Q: What does ML-DFT-r2SCAN give for intermetallic TbLu in P-6m2, #187?
A: The imaginary part of the interband dielectric function at 5 eV is 3.86.